{"formula": "SrMg₂Al₄", "sg": "I4/mmm", "xc": "ML-r2SCAN", "elastic constant (C13) [GPa]": 32}
{"formula": "Y7CoNiRh7", "sg": "Pnma", "xc": "ML-r2SCAN", "resistivity times mean free path along worst axis [×10⁻¹⁶ Ω m²]": 35.5}
{"formula": "caesium fluoride (100) surface", "sg": "Fm3̄m", "xc": "ML-r2SCAN", "tensile surface stress averaged over directions [N/m]": 0.43}
{"formula": "ordered In₀.₂Al₀.₈Sb", "sg": "Imm2", "case": "As-for-Sb substitution, at the allowed chemical potentials that minimize its formation energy", "xc": "ML-r2SCAN+rVV10 with HSE06 band edges", "remark": "further charges may be stable", "formation energy with Fermi level at valence band top (charge 0) [eV]": 0.15}
{"formula": "Mg₇Fe₇Ni₃Ag₅", "sg": "Pmm2", "xc": "ML-r2SCAN", "states at Fermi level [per eV per atom]": 0.489}
{"formula": "La₃NiGa₃Ge₂", "sg": "P6̄2m", "xc": "ML-r2SCAN", "remark": "probably metallic, and in good metals electrons carry most of the heat", "minimum lattice thermal conductivity [W/(m K)]": 0.576}
{"formula": "MgTaCo₄", "sg": "F4̄3m", "xc": "ML-r2SCAN", "interband ε2 (1.5 eV)": 32.4}
{"formula": "Sc2ZrO5", "sg": "Cmcm", "xc": "ML-HSE06", "birefringence": 0.051}
{"formula": "Sr2BiCu2GaO7", "sg": "Ima2", "xc": "ML-r2SCAN and HSE06", "largest thickness coupling k2 [%]": 1.14}
{"formula": "tetrabromostannane", "sg": "P2₁/c", "xc": "ML-r2SCAN+SOC", "r2SCAN gap with the coupling [eV]": 2.80}
{"formula": "Ca2CdSn3Cl12", "sg": "C2/m", "xc": "ML-r2SCAN", "r2SCAN gap without the coupling [eV]": 3.35}
{"formula": "ScCo2B4", "sg": "Immm", "xc": "ML-r2SCAN", "resistivity times mean free path [×10⁻¹⁶ Ω m²]": 17.4}